{"compound": "bilayer of MgMoSeO6", "method": "ML-r²SCAN+rVV10", "remark": "this method failed a lab check", "separation energy per unit area [J/m^2]": 0.46}
{"compound": "La6 P9 Ru2 Sc1", "space_group": "No. 71", "method": "ML-r²SCAN", "incompressibility [GPa]": 91}